Estimated by a model fitted to DFT

Compound, Space group, System, Method, Result
β-Ga2O3, -, vacancy on the O sublattice with one Ni atom in an interstitial position as its nearest neighbour, estimated HSE06, binding energy (positive if they attract) (v_O(+2) + Ni_i(+1) → v_O–Ni_i(+3)) -0.56 eV
wurtzite AlN, P63mc, As in place of one N atom paired with Li in place of one Al atom, estimated HSE06, binding energy in the neutral charge state 2.94 eV
2H-WS2, P63/mmc, nearest-neighbor pair of Si replacing a S atom and a N atom occupying a S site, estimated HSE06, equilibrium binding energy at the conduction band's bottom -0.39 eV
TiO2, -, "Pd_i [0], rutile", ML-estimated r2SCAN, migration barrier 0.65 eV